Estimates, from a fitted model

Columns: ML-estimated highest optical phonon frequency [cm^-1]; ML-estimated Debye characteristic temperature [K]; ML-estimated bulk modulus [GPa]; ML-estimated formation enthalpy [eV/atom]; ML-estimated total thermal conductivity [W/(m K)]
Sr2Li9Mn4BrN8 821 464 70 -0.75 2.8
Ho3TeRh3O11 702 396 175 -2.3 2.5
YbAs3F6O6 974 297 38.3 -2.3 2.9
TlBr1.8F1.2 382 118 18.4 -1.1 0.48
LiYV4O12 987 425 77 -2.6 2.9
AgCY 729 331 110 -0.29 4.6
Ia-3 Al0.1In1.9O3 675 429 182 -2.0 8
R3m W0.08Nb0.92S2 422 309 61 -1.2 7.3
Cs2SrAs2O7 898 260 38.0 -2.2 1.2
Ba2CuWS6 452 234 47.0 -1.4 0.73
ZnSn3P2Se7 392 181 27.8 -0.34 0.72
LaTlGe 189 229 61 -0.60 1.7
PdNbO2 701 364 181 -1.9 20
NiGeO3 744 607 203 -1.7 10
Na2Zn2S0.6O2.4 616 387 64 -1.6 2.5
Mg2AlVN4 889 705 139 -1.2 12
Sb4O4 561 255 37.7 -1.2 3.5
Hf0.39Zr0.61CO4 1522 531 167 -2.7 6.5
Fe0.74Ni0.26As2 336 449 137 -0.27 5.7
BaTi3PbS9 428 264 43.9 -1.4 0.58
Br6GaI 304 115 8.6 -0.55 0.66
K2IrI6 191 106 14.4 -0.8 0.68
Rb2PdBr4 241 131 12.1 -1.4 1.0
Sr2NiTeSe6 250 197 43.2 -1.0 1.2